tetragonal ordered Ga0.75Al0.25P (I-42m, #121) by ML-r²SCAN+rVV10 => static dielectric constant 10.8
a-Si28.2Ga6.2O65.6 by ML-r²SCAN+rVV10 (remark: a learned potential made the glass) => formation energy -2.78 eV/atom
β-Al1.5Ga0.5O3/β-Al1.5In0.5O3 on β-Al1.25Ga0.75O3(−201) by an ML model of a dielectric-dependent hybrid + SOC (remark: this method failed a lab check) => electron barrier from the first layer into the second -0.40 eV
SiO2/HfO2 (amorphous, oxide dipole layer with V/Y = 50/50) by ML-r2SCAN (remark: a learned potential made the glass; this method failed a lab check; the HfO2 is largely crystalline) => threshold shift -0.237 V